Values estimated by a neural network for materials that may not exist (not simulated directly).

Task: estimate the ML-DFT-r2SCAN result for the (120) face of strontium magnesium molybdenum nitride (SrMg2MoN4) (Pmn21).
Answer: E_surf 1.02 J/m2

Q: What does ML-r2SCAN+rVV10 give for Hg3PuTe2F6 (C2/m)?
A: The effective mass of electrons is 18.4 m0.